Ni3Ca [P6_3/mmc, #194], (Ni_Ca + Ca_Ni) defect complex, charge: 0 / ML-DFT-r2SCAN / swap energy ΔE_swap for two nearby atoms 2.99 eV
NbKO2F2 [Ama2, #40], (O_Nb + Nb_O) defect complex, charge: 0 / ML-DFT-r2SCAN / swap energy ΔE_swap for two nearby atoms 8.10 eV
Sc2V4Ca5 [Ibam], V and Sc on each other's sites, charge: 0 / ML-DFT-r2SCAN / swap energy ΔE_swap for two nearby atoms 0.75 eV
MnTa5 [P4/mmm, #123], (Ta_Mn + Mn_Ta) defect complex, charge: 0 / ML-DFT-r2SCAN / swap energy ΔE_swap for two nearby atoms 0.52 eV
NiCoCr2Ta2 [Cmcm, #63], (Ta_Ni + Ni_Ta) defect complex, charge: 0 / ML-DFT-r2SCAN / swap energy ΔE_swap for two nearby atoms 0.99 eV
PtRhHfMg [F-43m, #216], (Mg_Pt + Pt_Mg) defect complex, charge: 0 / ML-DFT-r2SCAN / swap energy ΔE_swap for two nearby atoms 1.22 eV
AgGaTe2 [R3m, #160], (Ag_Ga + Ga_Ag) defect complex, charge: 0 / ML-r2SCAN+rVV10 / swap energy ΔE_swap for two nearby atoms 0.49 eV
VHSe2 [C2, #5], interchange of one H atom and one V atom, charge: 0 / ML-r2SCAN+rVV10 / swap energy ΔE_swap for two nearby atoms 2.75 eV
InY2N [P6_3/mmc, #194], (In_Y + Y_In) defect complex, charge: 0 / ML-DFT-r2SCAN / swap energy ΔE_swap for two nearby atoms 3.86 eV
BeAlBO4 [Cmcm], Be and Al on each other's sites, charge: 0 / ML-r2SCAN+rVV10 / swap energy ΔE_swap for two nearby atoms 1.80 eV
ordered Al0.25Ga0.75N [Cm, #8], (Ga_Al + Al_Ga) defect complex, charge: 0 / ML-DFT-r2SCAN / swap energy ΔE_swap for two nearby atoms -0.08 eV
CaCr [Cmcm], Ca and Cr on each other's sites, charge: 0 / ML-DFT-r2SCAN / swap energy ΔE_swap for two nearby atoms 1.74 eV
InZn8Mg4Y3 [Cccm, #66], (In_Mg + Mg_In) defect complex, charge: 0 / ML-DFT-r2SCAN / swap energy ΔE_swap for two nearby atoms 0.13 eV
Tm5Te8 [C2/m], Te and Tm on each other's sites, charge: 0 / ML-DFT-r2SCAN / swap energy ΔE_swap for two nearby atoms 4.07 eV
Zn5Zr4La [P4/mmm, #123], (La_Zn + Zn_La) defect complex, charge: 0 / ML-DFT-r2SCAN / swap energy ΔE_swap for two nearby atoms 2.32 eV
ZrMg2O4 [Pbam, #55], (Mg_Zr + Zr_Mg) defect complex, charge: 0 / ML-DFT-r2SCAN / swap energy ΔE_swap for two nearby atoms 0.79 eV
InMg2AgPo4 [I-42m, #121], (In_Mg + Mg_In) defect complex, charge: 0 / ML-r2SCAN+rVV10 / swap energy ΔE_swap for two nearby atoms 0.15 eV
Mg6Y3La [P2_1/m, #11], (La_Mg + Mg_La) defect complex, charge: 0 / ML-DFT-r2SCAN / swap energy ΔE_swap for two nearby atoms 0.70 eV
FeLiO2 [I4_1/amd, #141], (Fe_Li + Li_Fe) defect complex, charge: 0 / ML-r2SCAN+U / swap energy ΔE_swap for two nearby atoms 1.20 eV
Bi4Ti2Rh [C2/m, #12], (Rh_Ti + Ti_Rh) defect complex, charge: 0 / ML-DFT-r2SCAN / swap energy ΔE_swap for two nearby atoms 1.34 eV
Bi4Mg5Ba [P-3m1, #164], (Ba_Mg + Mg_Ba) defect complex, charge: 0 / ML-r2SCAN+rVV10 / swap energy ΔE_swap for two nearby atoms 1.83 eV
Rh3Sr [Pm-3m, #221], (Rh_Sr + Sr_Rh) defect complex, charge: 0 / ML-DFT-r2SCAN / swap energy ΔE_swap for two nearby atoms 2.04 eV
ordered Al2.5Ga1.5BP5 [Cmce, #64], (Al_Ga + Ga_Al) defect complex, charge: 0 / ML-r2SCAN+rVV10 / swap energy ΔE_swap for two nearby atoms -0.11 eV
ordered K0.5Li0.5O [P1, #1], (K_Li + Li_K) defect complex, charge: 0 / ML-DFT-r2SCAN / swap energy ΔE_swap for two nearby atoms 1.61 eV
AlPO4 [C2221], P and Al on each other's sites, charge: 0 / ML-DFT-r2SCAN / swap energy ΔE_swap for two nearby atoms 2.64 eV
Cu2KTeO6 [C2/c, #15], (K_Cu + Cu_K) defect complex, charge: 0 / ML-DFT-r2SCAN / swap energy ΔE_swap for two nearby atoms 2.66 eV
Pu2C3-type Y2C3, (C_Y + Y_C) defect complex, charge: 0 / ML-DFT-r2SCAN / swap energy ΔE_swap for two nearby atoms 8.60 eV
SnAuCu2 [Fm-3m, #225], (Sn_Au + Au_Sn) defect complex, charge: 0 / ML-DFT-r2SCAN / swap energy ΔE_swap for two nearby atoms 0.54 eV
Ti7CeO16 [P1, #1], (Ce_Ti + Ti_Ce) defect complex, charge: 0 / ML-DFT-r2SCAN / swap energy ΔE_swap for two nearby atoms 0.45 eV
UCoGe4 [P-62m], Ge and Co on each other's sites, charge: 0 / ML-DFT-r2SCAN / swap energy ΔE_swap for two nearby atoms 1.97 eV
Lu5Ra6N [R-3c, #167], (Ra_Lu + Lu_Ra) defect complex, charge: 0 / ML-DFT-r2SCAN / swap energy ΔE_swap for two nearby atoms 0.97 eV
HgBa3Te4 [P-4m2], Ba and Hg on each other's sites, charge: 0 / ML-r2SCAN+rVV10 / swap energy ΔE_swap for two nearby atoms 1.89 eV